At the ML-r2SCAN meta-GGA level, non-crystalline TiO<sub>2</sub>–TeO<sub>2</sub> (86 mol% TiO<sub>2</sub>, 14 mol% TeO<sub>2</sub>) (remark: a learned potential made the glass) shows a low-frequency dielectric constant of 30.